Learned estimates of DFT results.

With ML-r2SCAN with HSE06's shift, we obtain for amorphous Ti87Sc13 oxynitride with 31% N (remark: a learned potential made the glass; this method failed a lab check) an estimated Tauc-plot optical bandgap of 3.2 eV.